Within ML-HSE06, BaPb(BO3)2 (R-3) is found to have a predicted band gap of 3.57 eV. Within ML-r2SCAN, with HSE06's ε∞, Ag7Li(P2O7)4 (C2) is found to have a static permittivity of 9.8. Within ML-r2SCAN+rVV10, Hf3InP (Pnma) is found to have a plasma frequency of 2.84 eV. InP/InxAl1−xAs (x = 0.8125), (001) orientation, at the in-plane lattice constant of In0.5625Al0.4375As was studied in ML-HSE06 + SOC (remark: this method failed a lab check), where its electron barrier from the first layer into the second equals -0.21 eV.